Estimated by a model fitted to DFT

ML-estimated DFT-HSE06 predicts that a S dopant on an O site paired with a Sn dopant on an In site in c-diindium trioxide has a pair binding energy (positive if bound) for (S_O–Sn_In)••• from S_O•• + Sn_In• of -0.85 eV.

estimated DFT-HSE06 gives an Al dopant on a Zn site paired with interstitial Zn in ZnO (zinc monoxide) a pair binding energy (positive if bound) for E_F = E_v + E_g/2 of -1.08 eV.

surrogate DFT-HSE06 predicts that interstitial Li paired with interstitial N in monoclinic gallium sesquioxide has a pair binding energy (positive if bound) for E_F = E_v + E_g/2 of 0 eV.

ML-predicted DFT-HSE06 gives a Sn dopant on a Mo site paired with a Ti dopant on a Mo site in 2H-moly disulfide (No. 194) a pair binding energy (positive if bound) for (Sn_Mo–Ti_Mo)× from Sn_Mo× + Ti_Mo× of 0.09 eV.

ML-estimated DFT-HSE06 gives an In dopant on a Ga site paired with a Ti dopant on a Ga site in GaP (gallium monophosphide) a pair binding energy (positive if bound) for p-type limit, E_F = E_v of 0.07 eV.

estimated DFT-HSE06 gives interstitial Cr paired with interstitial Mn in Si (elemental silicon) a pair binding energy (positive if bound) for neutral pair from neutral constituents of 0.93 eV.

ML-estimated DFT-HSE06 gives an In dopant on an Al site paired with a Si dopant on an Al site in corundum (aluminum(III) oxide) a pair binding energy (positive if bound) for (In_Al–Si_Al)′ from In_Al× + Si_Al′ of 0.63 eV.

ML-predicted DFT-HSE06 gives a P dopant on a Ga site paired with interstitial Cl in GaN (gallium mononitride) a pair binding energy (positive if bound) for (P_Ga–Clᵢ)• from P_Ga•• + Clᵢ′ of 1.49 eV.

ML-predicted DFT-HSE06 predicts that a W dopant on a Hf site paired with interstitial Mn in HfO₂ (hafnium(IV) oxide) (No. 29) has a pair binding energy (positive if bound) for (W_Hf–Mnᵢ)• from W_Hf× + Mnᵢ• of 0.8 eV.

estimated DFT-HSE06 gives a Sb dopant on a Be site paired with a Zr dopant on a Be site in wurtzite beryllium monoxide (No. 186) a pair binding energy (positive if bound) for p-type limit, E_F = E_v of -3.38 eV.

ML-predicted DFT-HSE06 predicts that an O substitutional paired with a Te substitutional in Ge (germanium) has a pair binding energy (positive if bound) for neutral pair from neutral constituents of 2.4 eV.

ML-DFT-HSE06 gives a N dopant on an O site paired with a Re dopant on a Si site in zircon-type hafnium(IV) silicate a pair binding energy (positive if bound) for (N_O–Re_Si)× from N_O′ + Re_Si• of 1.23 eV.

ML-predicted DFT-HSE06 predicts that Mg on B's site next to P on N's site in BN (F-43m) has a pair binding energy (positive if bound) for (Mg_B–P_N)× from Mg_B× + P_N× of 0.75 eV.

estimated DFT-HSE06 gives a Sc dopant on a Ga site paired with interstitial Na in GaSb (gallium(III) antimonide) a pair binding energy (positive if bound) for (Sc_Ga–Naᵢ)• from Sc_Ga× + Naᵢ• of 0.1 eV.

estimated DFT-HSE06 gives Be on Ge's site next to Si on Ge's site in rutile GeO2 (P42/mnm) a pair binding energy (positive if bound) for (Be_Ge–Si_Ge)× from Be_Ge× + Si_Ge× of 0.33 eV.

ML-DFT-HSE06 gives a Ga dopant on a Mg site paired with a Sc dopant on a Mg site in MgO (magnesium monoxide) a pair binding energy (positive if bound) for p-type limit, E_F = E_v of -0.41 eV.

estimated DFT-HSE06 predicts that a F dopant on an As site paired with a S dopant on an As site in GaAs (gallium monoarsenide) has a pair binding energy (positive if bound) for n-type limit, E_F = E_c of 1.06 eV.

estimated DFT-HSE06 gives a Pd dopant on a C site paired with interstitial H in 4H-carborundum (No. 186) a pair binding energy (positive if bound) for (Pd_C–Hᵢ)× from Pd_C′ + Hᵢ• of 1.92 eV.

ML-DFT-HSE06 gives an As substitutional paired with a Cu substitutional in cubic diamond (carbon) a pair binding energy (positive if bound) for (As_C–Cu_C)′′ from As_C• + Cu_C′′′ of 3.57 eV.

ML-DFT-HSE06 gives Ga on Ce's site next to interstitial Co in ceria (CeO2) (Fm-3m) a pair binding energy (positive if bound) for E_F = E_v + E_g/2 of 1.25 eV.

ML-estimated DFT-HSE06 predicts that Sn on Si's site next to interstitial K in beta-Si3N4 (P63/m) has a pair binding energy (positive if bound) for (Sn_Si–Kᵢ)′ from Sn_Si′′ + Kᵢ• of 1.81 eV.

estimated DFT-HSE06 gives a Zr dopant on an In site paired with interstitial Mn in CuAu-type In₀.₅Ga₀.₅As (an ordered alloy) a pair binding energy (positive if bound) for neutral pair from neutral constituents of 0.2 eV.

ML-DFT-HSE06 predicts that a Lu dopant on a Hf site paired with a W dopant on a Hf site in ordered Hf₀.₅Zr₀.₅O₂ (No. 7) (an ordered alloy) has a pair binding energy (positive if bound) for E_F = E_v + E_g/2 of 0.42 eV.

ML-estimated DFT-HSE06 predicts that B on Al's site next to interstitial vanadium (V, which isn't a vacancy) in wurtzite AlN (P63mc) has a pair binding energy (positive if bound) for (B_Al–vanadiumᵢ)• from B_Al× + vanadiumᵢ• of 1.28 eV.

ML-estimated DFT-HSE06 predicts that a Hf dopant on an Y site paired with a Lu dopant on an Y site in cubic yttrium sesquioxide (No. 206) has a pair binding energy (positive if bound) for (Hf_Y–Lu_Y)′′ from Hf_Y′ + Lu_Y′ of 0.06 eV.

ML-DFT-HSE06 gives a Lu dopant on an In site paired with a Sb dopant on an In site in InP (indium monophosphide) a pair binding energy (positive if bound) for E_F = E_v + E_g/2 of 0.02 eV.

estimated DFT-HSE06 predicts that a vacancy on the Si sublattice paired with interstitial Cu in zinc-blende Si₀.₅Ge₀.₅ (an ordered alloy) has a pair binding energy (positive if bound) for (V_Si–Cuᵢ)′′ from V_Si′′′ + Cuᵢ• of 1.99 eV.

ML-predicted DFT-HSE06 gives a Cl dopant on a N site paired with a Cl dopant on a N site in sinoite (disilicon dinitride oxide) a pair binding energy (positive if bound) for (Cl_N–Cl_N)′′ from Cl_N′′ + Cl_N× of 0.75 eV.

ML-predicted DFT-HSE06 gives a Ba dopant on a Zr site paired with a Ti dopant on a Zr site in baddeleyite (zirconium(IV) oxide) a pair binding energy (positive if bound) for (Ba_Zr–Ti_Zr)′′ from Ba_Zr′′ + Ti_Zr× of 0.68 eV.